1:2 ordered perovskite Ba$_{3}$ZnTa$_{2}$O$_{9}$(01$\bar{1}$2) slab
functional: ML-r²SCAN
ionization potential: 5.7 eV

monoclinic HgZn$_{2}$S$_{3}$(101) slab (Cc)
functional: ML-r²SCAN+rVV10
ionization potential: 6.2 eV

monoclinic CsNa$_{2}$B$_{6}$O$_{10}$Br(010) slab (Cm)
functional: ML-r²SCAN
ionization potential: 6.2 eV

rhombohedral RbSbSe$_{2}$(01$\bar{1}$8) slab (R$\bar{3}$m)
functional: ML-r²SCAN+rVV10
ionization potential: 4.1 eV

tetragonal MgIn$_{2}$SnN$_{4}$(001) slab (I$\bar{4}$)
functional: ML-r²SCAN
ionization potential: 4.8 eV

orthorhombic SiO(SO$_{4}$) (P2$_{1}$2$_{1}$2$_{1}$), (100) slab
functional: ML-r²SCAN
ionization potential: 9.5 eV

monoclinic SrGaTaO$_{5}$(001) slab (C2/c)
functional: ML-r²SCAN
ionization potential: 6.1 eV

orthorhombic B$_{2}$O$_{3}$(010) slab (Cmc2$_{1}$)
functional: ML-r²SCAN+rVV10
ionization potential: 8.2 eV

orthorhombic MnSrO$_{3}$(120) slab (Pnma)
functional: ML-r²SCAN+U
ionization potential: 5.8 eV

triclinic C$_{36}$H$_{42}$O$_{2}$(001) slab (P$\bar{1}$)
functional: ML-r²SCAN
ionization potential: 4.4 eV

Li5HfN3 (Imm2), (010) surface
functional: ML-r²SCAN
ionization potential: 3.3 eV

triclinic LiBiP$_{2}$O$_{7}$(001) slab (P$\bar{1}$)
functional: ML-r²SCAN
ionization potential: 7.3 eV

La2O2(SnO3) (C2/c), (11-2) surface
functional: ML-r²SCAN
ionization potential: 5.9 eV

trigonal TlBiCdBr$_{6}$(0001) slab (P$\bar{3}$1c)
functional: ML-r²SCAN+rVV10
ionization potential: 6.6 eV

FeTiTaO6 (C2/m), (20-1) surface
functional: ML-r²SCAN
ionization potential: 7.3 eV

La3ReO6I3 (P63/m), (10-10) surface
functional: ML-r²SCAN+rVV10
ionization potential: 4.9 eV

trigonal MnGaAlAs$_{2}$S(11$\bar{2}$0) slab (P3m1)
functional: ML-r²SCAN
ionization potential: 5.3 eV

monoclinic Rb$_{4}$CuAuAs$_{2}$(40$\bar{1}$) slab (C2/m)
functional: ML-r²SCAN+rVV10
ionization potential: 1.9 eV

monoclinic BiIn$_{2}$O$_{3}$F$_{3}$(112) slab (P2$_{1}$/c)
functional: ML-r²SCAN
ionization potential: 6.8 eV

monoclinic MgHBO$_{2}$(100) slab (C2)
functional: ML-r²SCAN+rVV10
ionization potential: 6.6 eV

LiIn2AsS2 (I-4m2), (001) surface
functional: ML-r²SCAN+rVV10
ionization potential: 4.7 eV

monoclinic NaPb$_{2}$OsO$_{6}$(012) slab (P2$_{1}$/c)
functional: ML-r²SCAN
ionization potential: 4.9 eV

orthorhombic TlZnO$_{2}$(010) slab (Pnnm)
functional: ML-r²SCAN+rVV10
ionization potential: 5.3 eV

rhombohedral Cs$_{3}$Hf$_{2}$P$_{5}$S$_{18}$(10$\bar{1}$4) slab (R3)
functional: ML-r²SCAN+rVV10
ionization potential: 5.5 eV

monoclinic TeS$_{2}$(30$\bar{1}$) slab (C2)
functional: ML-r²SCAN+rVV10
ionization potential: 5.5 eV

tetragonal BeHgGe$_{2}$As$_{4}$(100) slab (I$\bar{4}$)
functional: ML-r²SCAN
ionization potential: 5.0 eV

monoclinic Sr$_{2}$Mg$_{3}$ZnP$_{4}$(401) slab (C2/m)
functional: ML-r²SCAN
ionization potential: 3.8 eV

rhombohedral Cd$_{2}$Re$_{2}$Te$_{5}$(0001) slab (R$\bar{3}$)
functional: ML-r²SCAN
ionization potential: 4.8 eV

tetragonal ZnGaAlO$_{4}$(110) slab (P4$_{1}$22)
functional: ML-r²SCAN+U
ionization potential: 6.4 eV

orthorhombic PbC$_{2}$O$_{4}$(100) slab (Pmna)
functional: ML-r²SCAN
ionization potential: 6.4 eV

Mg5I2O12 (R-3), (10-11) surface
functional: ML-r²SCAN
ionization potential: 6.6 eV

monoclinic Na$_{2}$IrH$_{7}$(311) slab (C2/c)
functional: ML-r²SCAN+rVV10
ionization potential: 5.9 eV